Surrogate-model predictions

| crystal | method | remark | interface separation energy [J m⁻²] |
|---|---|---|---|
| CuPd(110) on NiSi2(110) (fluorite structure) | surrogate r²SCAN+rVV10 | this method has passed no lab check, and failed one on pairs that react | 3.66 |